Estimates, from a fitted model

For each compound: ML-estimated Debye temperature [K]; ML-estimated thermal conductivity [W/(m K)]; ML-estimated highest phonon frequency [cm⁻¹]; ML-estimated bulk modulus [GPa]; ML-estimated melting point T_m [kelvin]
NbTcSi, 388, 10.6, 430, 232, 2311
MoAs (molybdenum monoarsenide), 440, 31.9, 300, 178, 1929
Tl2Pd3Se4, 152, 1.08, 230, 35.6, 925
YbH3 (ytterbium(III) hydride), 347, 5.2, 1500, 56, 997
Na2Ti2Bi1.4Sb0.6O, 189, 1.43, 480, 51, 1249
HoCrGe3, 276, 4.05, 280, 93, 1356
Zr6IrBi2, 260, 10.8, 220, 115, 2086
Al2Cr3Si, 534, 5.7, 430, 144, 1569
CoSi0.1Ge0.9, 437, 12.4, 380, 169, 1273
C2CoTm, 461, 13.3, 1100, 178, 1959
Ba3Y4MnF22, 306, 1.49, 610, 52, 1116
Sr2InPO6, 493, 2.75, 970, 147, 2002
Si2Ru, 600, 16.8, 490, 199, 1839
ZrCo0.6Ir0.4Sb, 344, 10.0, 240, 144, 1988
Si2Pd3, 307, 18.8, 390, 171, 1418
YbRu2, 225, 13.7, 260, 171, 1776